Estimates from a network trained on simulations

compound; functional; remark; separation work [J m⁻²]
P-4m2 InGaSb2(001) [zincblende (100)] on Pm-3m RbSrF3(100); ML-r2SCAN+rVV10; this method failed a lab check; 0.55